Surrogate-model predictions

Task: estimate the ML-HSE06 hybrid DFT result for the Zn_{Si}-P_{Si} associate in low quartz (SiO₂) (remark: shallow levels aren't counted).
Answer: transition level ε(3−/−) measured from the VBM 7.52 eV

Task: estimate the surrogate HSE06 hybrid DFT result for the Liᵢ-Te_{O} associate in monoclinic ZrO₂ (remark: shallow levels aren't counted).
Answer: transition level ε(5+/7+) measured from the VBM 0.51 eV

Task: estimate the ML-HSE06 hybrid DFT result for the Gaᵢ-Fᵢ associate in monoclinic Ga₂O₃ (remark: shallow levels aren't counted).
Answer: transition level ε(2+/3+) measured from the VBM 0.02 eV

Task: estimate the ML-HSE06 hybrid DFT result for the v_{Al}-Lu_{Al} associate in theta-Al₂O₃ (space group C2/m, monoclinic) (remark: shallow levels aren't counted).
Answer: transition level ε(−/0) measured from the VBM 1.23 eV

Q: What does estimated HSE06 hybrid DFT give for the W_{Ge}-Sn_{Ge} associate in rutile GeO₂ (space group P4₂/mnm, tetragonal) (remark: shallow levels aren't counted)?
A: The transition level ε(0/+) measured from the VBM is 3.33 eV.

Task: estimate the estimated HSE06 hybrid DFT result for the Zr_{Hf}-Fe_{Hf} associate in baddeleyite-type HfO₂ (remark: shallow levels aren't counted).
Answer: transition level ε(0/+) measured from the VBM 0.73 eV

Task: estimate the estimated HSE06 hybrid DFT result for Ga on C's site next to interstitial H in 4H-SiC (space group P63mc) (remark: shallow levels aren't counted).
Answer: transition level ε(0/+) measured from the VBM 0.55 eV

Task: estimate the ML-HSE06 hybrid DFT result for the Ga_{Zn}-As_{O} associate in zincite (ZnO) (remark: shallow levels aren't counted).
Answer: transition level ε(+/2+) measured from the VBM 0.27 eV

Q: What does ML-HSE06 hybrid DFT give for the Zr_{Si}-Al_{Si} associate in beta-Si₃N₄ (remark: shallow levels aren't counted)?
A: The transition level ε(3−/2−) measured from the VBM is 5.49 eV.

Q: What does ML-estimated HSE06 hybrid DFT give for the v_{Zn}-Sb_{Zn} associate in InGaZnO₄ (indium gallium zinc oxide) (space group P2/m, monoclinic) (long-range-ordered alloy) (remark: shallow levels aren't counted)?
A: The transition level ε(+/2+) measured from the VBM is 0.33 eV.

Task: estimate the ML-HSE06 hybrid DFT result for the Fᵢ-Li_{Mg} associate in rock-salt MgO (remark: shallow levels aren't counted).
Answer: transition level ε(0/+) measured from the VBM 0.22 eV

Task: estimate the ML-predicted HSE06 hybrid DFT result for the Hᵢ-Te_{O} associate in A-type La₂O₃ (remark: shallow levels aren't counted).
Answer: transition level ε(−/+) measured from the VBM 3.4 eV

Q: What does surrogate HSE06 hybrid DFT give for the Mnᵢ-Li_{Ga} associate in wurtzite GaN (space group P6₃mc, hexagonal) (remark: shallow levels aren't counted)?
A: The transition level ε(0/+) measured from the VBM is 1.58 eV.

Task: estimate the ML-estimated HSE06 hybrid DFT result for Mn on In's site next to Nb on In's site in zinc-blende InP (space group F-43m) (remark: shallow levels aren't counted).
Answer: transition level ε(0/+) measured from the VBM 0.98 eV

Task: estimate the estimated HSE06 hybrid DFT result for the Ta_{Hf}-Na_{Zr} associate in HfZrO₄ (hafnium zirconium oxide) (space group Pc, monoclinic) (long-range-ordered alloy) (remark: shallow levels aren't counted).
Answer: transition level ε(4−/3−) measured from the VBM 5.47 eV

Task: estimate the ML-estimated HSE06 hybrid DFT result for the v_{N}-As_{N} associate in 2H-AlN (remark: shallow levels aren't counted).
Answer: transition level ε(0/+) measured from the VBM 3.91 eV

Task: estimate the surrogate HSE06 hybrid DFT result for the Nb_{Si}-Ge_{Si} associate in sinoite (Si₂N₂O) (remark: shallow levels aren't counted).
Answer: transition level ε(3−/−) measured from the VBM 5.76 eV

Q: What does ML-HSE06 hybrid DFT give for the Crᵢ-v_{Ge} associate in alpha-Ge (remark: shallow levels aren't counted)?
A: The transition level ε(2−/−) measured from the VBM is 0.53 eV.

Q: What does surrogate HSE06 hybrid DFT give for the Y_{Zr}-Al_{Si} associate in ZrSiO₄ (space group I4₁/amd, tetragonal) (remark: shallow levels aren't counted)?
A: The transition level ε(0/+) measured from the VBM is 0.2 eV.

Q: What does surrogate HSE06 hybrid DFT give for the Crᵢ-v_{C} associate in diamond (C) (remark: shallow levels aren't counted)?
A: The transition level ε(0/+) measured from the VBM is 1.67 eV.

Task: estimate the ML-HSE06 hybrid DFT result for the Mg_{Al}-Be_{La} associate in rhombohedral LaAlO₃ (remark: shallow levels aren't counted).
Answer: transition level ε(0/+) measured from the VBM 0.43 eV

Q: What does ML-estimated HSE06 hybrid DFT give for the Na_{Mo}-Li_{Mo} associate in 2H-MoS₂ (remark: shallow levels aren't counted)?
A: The transition level ε(2−/−) measured from the VBM is 0.58 eV.

Task: estimate the surrogate HSE06 hybrid DFT result for the Cuᵢ-Al_{W} associate in 2H-WS₂ (remark: shallow levels aren't counted).
Answer: transition level ε(2−/−) measured from the VBM 0.49 eV

Q: What does ML-predicted HSE06 hybrid DFT give for the Crᵢ-P_{Si} associate in c-Si (remark: shallow levels aren't counted)?
A: The transition level ε(+/2+) measured from the VBM is 0.57 eV.